A fitted model's guesses for possibly hypothetical materials (not calculations).

ML-r2SCAN predicts that Cu8ZnSb2 (space group Immm) has an average speed of sound of 2.24 km/s. ML-PBEsol gives Mo2Mn4Si5 (space group Ibam) a largest atomic magnetic moment of 1.36 μB.